Estimates for ideal, clean interfaces

[estimated r2SCAN+rVV10] hexagonal CdSe (10-10) with a V3B2 (110) overlayer (remark: this method failed a lab check: work of separation): work of separation = 2.45 J m⁻²
[estimated r2SCAN+rVV10] Si (100) with an YIr2 (111) overlayer (remark: this method failed a lab check: work of separation): work of separation = 3.98 J m⁻²
[estimated r2SCAN+rVV10] SrO (100) with a Hf2Te (100) overlayer (remark: this method failed a lab check: work of separation): work of separation = 0.99 J m⁻²
[estimated r2SCAN+rVV10] TaSb2 (10-1) with a HfIr3 (111) overlayer: work of separation = 2.48 J m⁻²
[estimated r2SCAN+rVV10] GaSb (110) with a CoAl (100) overlayer (remark: this method failed a lab check: work of separation): work of separation = 3.28 J m⁻²
[estimated r2SCAN+rVV10] BaHCl (001) with a ThOS (001) overlayer: work of separation = 0.28 J m⁻²
[estimated r2SCAN+rVV10] Tb2O2Te (101) with a Ca4P2O (101) overlayer: work of separation = 1.29 J m⁻²
[estimated r2SCAN+rVV10] CoAl(110) on Mo2N(001) (anti-anatase structure) (remark: this method has passed no lab check, and failed one on pairs that react): work of separation = 3.49 J m⁻²
[estimated r2SCAN+rVV10] CuGaS2 (101) with a TiIr3 (110) overlayer (remark: this method failed a lab check: work of separation): work of separation = 2.27 J m⁻²
[estimated r2SCAN+rVV10] SnSe2 (0001) with a W5Si3 (110) overlayer (remark: this method failed a lab check: work of separation): work of separation = 2.87 J m⁻²
[estimated r2SCAN+rVV10] Ba2PdF6 (100) with a SiC (100) (F-43m) overlayer: work of separation = 3.54 J m⁻²
[estimated r2SCAN+rVV10] PbCl2 (100) with a CuRhO2 (10-14) overlayer: work of separation = 0.78 J m⁻²
[estimated r2SCAN+rVV10] SrPd5 (10-10) with a Na (110) overlayer: work of separation = 2.15 J m⁻²
[estimated r2SCAN+rVV10] monoclinic ZrO2 (11-1) with a Ta (100) overlayer (remark: this method failed a lab check: work of separation): work of separation = 2.46 J m⁻²
[estimated r2SCAN+rVV10] DyH2 (111) with a Pd3Sn (111) overlayer: work of separation = 2.28 J m⁻²
[estimated r2SCAN+rVV10] SiO2 (101) (P41212) with a Fe2O3 (0001) overlayer: work of separation = 2.21 J m⁻²
[estimated r2SCAN+rVV10] Fd-3m SrPd2(110) on Pm-3m LaPb3(110): work of separation = 1.96 J m⁻²
[estimated r2SCAN+rVV10] Tm (10-10) with a VB2 (10-11) overlayer: work of separation = 3.52 J m⁻²
[estimated r2SCAN+rVV10] Fddd TiSi2(111) on Pm-3m CoAl(110): work of separation = 3.38 J m⁻²
[estimated r2SCAN+rVV10] Ca3BN3 (110) with a ScNi2 (111) overlayer (remark: this method failed a lab check: work of separation): work of separation = 2.09 J m⁻²
[estimated r2SCAN+rVV10] Fd-3m TiW(111) [bcc (111)] on Fm-3m Au(111): work of separation = 3.94 J m⁻²
[estimated r2SCAN+rVV10] Fm-3m ThN(111) on R-3m RbDyO2(10-14) (remark: this method failed a lab check: work of separation): work of separation = 1.63 J m⁻²
[estimated r2SCAN+rVV10] La3TaO7 (001) with a MgS (100) overlayer: work of separation = 1.22 J m⁻²
[estimated r2SCAN+rVV10] Cu (110) with a Ti2Se (100) overlayer: work of separation = 2.92 J m⁻²
[estimated r2SCAN+rVV10] Al (110) with a Cu2GeTe3 (010) overlayer: work of separation = 0.91 J m⁻²
[estimated r2SCAN+rVV10] NaCl (110) with a Li2Te (111) overlayer: work of separation = 0.4 J m⁻²
[estimated r2SCAN+rVV10] Ca4P2O (001) with a TiC (100) overlayer (remark: this method failed a lab check: work of separation): work of separation = 0.8 J m⁻²
[estimated r2SCAN+rVV10] HfSiO4 (110) with an Al4CO4 (010) overlayer: work of separation = 1.42 J m⁻²
[estimated r2SCAN+rVV10] Cmcm Y3Ge4(001) on P63/m Si3N4(10-10) (remark: this method failed a lab check: work of separation): work of separation = 2.34 J m⁻²
[estimated r2SCAN+rVV10] Cmcm YGe(001) on C2/c Cu6Sn5(001): work of separation = 1.99 J m⁻²
[estimated r2SCAN+rVV10] LaPb3 (110) with a V3Sb (110) overlayer: work of separation = 3.07 J m⁻²
[estimated r2SCAN+rVV10] Pm-3m VIr3(110) on Pa-3 PdSb2(110): work of separation = 3.99 J m⁻²